{"compound": "monoclinic Ga5Al7O17", "space_group": "Cm, #8", "method": "ML-r²SCAN+U, with HSE06's ε∞", "ε_s": 11.1}
{"compound": "rhombohedral AlV4Se8", "space_group": "R3m, #160", "method": "ML-r²SCAN and r²SCAN+rVV10", "ε_s": 15.3}
{"compound": "orthorhombic Ba2CuHgTe2As3", "space_group": "P212121, #19", "method": "ML-r²SCAN+rVV10", "ε_s": 19.9}
{"compound": "monoclinic Sr2MnTiO6", "space_group": "P21/c, #14", "method": "ML-r²SCAN+U and HSE06", "ε_s": 50.3}
{"compound": "monoclinic CdAl4P4Se", "space_group": "Cm, #8", "method": "ML-HSE06+D3", "ε_s": 9.5}
{"compound": "rhombohedral CsBaTiTaO6", "space_group": "R3m, #160", "method": "ML-DFT (r2SCAN)", "ε_s": 44.8}
{"compound": "triclinic Cu3CdGa2S2Cl6", "space_group": "P-1, #2", "method": "ML-HSEsol", "ε_s": 6.7}
{"compound": "Zn(PF6)F", "space_group": "Imma", "method": "ML-DFT (r2SCAN)", "ε_s": 4.86}
{"compound": "BaDy2Al2O7", "space_group": "P42/mnm", "method": "ML-r²SCAN and HSE06", "ε_s": 16.7}
{"compound": "monoclinic Fe2Mn3O8", "space_group": "C2/m, #12", "method": "ML-r²SCAN+U and HSE06", "ε_s": 14.1}
{"compound": "V3Fe2As2O15", "space_group": "C2/c", "method": "ML-r²SCAN+U and HSE06", "ε_s": 14.5}
{"compound": "orthorhombic NaScCdTe3", "space_group": "Cmcm, #63", "method": "ML-r²SCAN and r²SCAN+rVV10", "ε_s": 21.3}
{"compound": "tetragonal Ca4Ti3NbNi2O16", "space_group": "P4122, #91", "method": "ML-r²SCAN+U, with HSE06's ε∞", "ε_s": 43.3}
{"compound": "Na4SeO5", "space_group": "P-1", "method": "ML-DFT (r2SCAN)", "ε_s": 7.7}
{"compound": "Mg3ZnGa8Si4As16", "space_group": "I-4", "method": "ML-DFT (r2SCAN)", "ε_s": 12.6}
{"compound": "orthorhombic Pb7Au2F20", "space_group": "Imm2, #44", "method": "ML-r²SCAN+rVV10", "ε_s": 22.9}
{"compound": "BaTlSeF", "space_group": "C2", "method": "ML-DFT (r2SCAN)", "ε_s": 17.8}
{"compound": "monoclinic Ag3RhF6", "space_group": "C2/m, #12", "method": "ML-DFT (r2SCAN)", "ε_s": 8.5}
{"compound": "tetragonal HfSnO4", "space_group": "I41/a, #88", "method": "ML-r²SCANh", "ε_s": 30.4}
{"compound": "monoclinic Ca2CuF8", "space_group": "C2/m, #12", "method": "ML-r²SCAN and HSE06", "ε_s": 7.3}
{"compound": "rhombohedral Mg7Ge9O24", "space_group": "R3, #146", "method": "ML-DFT (r2SCAN)", "ε_s": 12.2}
{"compound": "Lu3AlO6", "space_group": "Cmc21", "method": "ML-r²SCAN+rVV10", "ε_s": 12.7}
{"compound": "monoclinic RaMo3O10", "space_group": "P21/c, #14", "method": "ML-r²SCANh", "ε_s": 19.8}
{"compound": "monoclinic Ca2MgZr2F14", "space_group": "C2/m, #12", "method": "ML-r²SCAN and HSE06", "ε_s": 7.1}